A fitted model's guesses for real and hypothetical materials (not simulated directly)

Compound & Method & Remark & Schottky barrier to the conduction band [eV] \\
\hline
L21 Co$_{2}$FeAl (110) contact on wurtzite-derived Zn$_{2}$PN$_{3}$ (100) & ML-r2SCAN+rVV10 with HSE06 band edges & this method failed a lab check & 2.25 \\
cubic FeNi$_{3}$ (110) contact on cubic CsPbF$_{3}$ (100) & ML-r2SCAN+rVV10 with HSE06 band edges & this method failed a lab check & 1.52 \\
cubic ZrRh$_{3}$ (100) contact on cubic ScPtSb (100) & ML-r2SCAN+rVV10 with HSE06 band edges & this method failed a lab check & 0.95 \\
fcc Au (110) contact on orthorhombic YCuS$_{2}$ (101) & ML-r2SCAN+rVV10 with HSE06 band edges & this method failed a lab check & 1.25 \\
rhombohedral Sb (01-15) contact on cubic TiCoSb (110) & ML-r2SCAN+rVV10 with HSE06 band edges & this method failed a lab check & 0.57 \\
C40 TaGe$_{2}$ (0001) contact on tetragonal AlGaAs$_{2}$ (112) [zincblende (110)] & ML-r2SCAN+rVV10 with HSE06 band edges & this method failed a lab check & 0.90 \\
rhombohedral Y$_{2}$C (10-14) contact on cubic Cu$_{3}$TaSe$_{4}$ (110) & ML-r2SCAN+rVV10 with HSE06 band edges & this method failed a lab check & 0.59 \\
Fm-3m TiN(100) on F-43m ScNiBi(110) & ML-r2SCAN+rVV10 with HSE06 band edges & this method failed a lab check & 0.34 \\
Fd-3m LaMg2(100) on Pmc21 ScAlN2(010) [wurtzite (10-10)] & ML-r2SCAN+rVV10 with HSE06 band edges & this method failed a lab check & 1.64 \\
WC-type MoP (10-10) contact on cubic NaCl (110) & ML-r2SCAN+rVV10 with HSE06 band edges & this method failed a lab check & 3.73 \\
L10 MnPt (001) contact on cubic C (111), fit 3 & ML-r2SCAN+rVV10 with HSE06 band edges & this method failed a lab check & 4.37 \\
cubic ScAl$_{3}$ (110) contact on hexagonal CdS (10-10) & ML-r2SCAN+rVV10 with HSE06 band edges & this method failed a lab check & 0.12 \\
hexagonal Pd$_{2}$Si (11-21) contact on orthorhombic GeSe (100) & ML-r2SCAN+rVV10 with HSE06 band edges & this method failed a lab check & 0.73 \\
L12 CuAu$_{3}$ (110) contact on trigonal MgO$_{2}$H$_{2}$ (0001) & ML-r2SCAN+rVV10 with HSE06 band edges & this method failed a lab check & 3.53 \\
P4/mmm NbRu(111) on I-42m Cu2ZnSiTe4(001) & ML-r2SCAN+rVV10 with HSE06 band edges & this method failed a lab check & 0.56 \\
tetragonal MoO$_{2}$ (100) contact on hexagonal LaSeF (0001) & ML-r2SCAN+rVV10 with HSE06 band edges & this method failed a lab check & 1.47 \\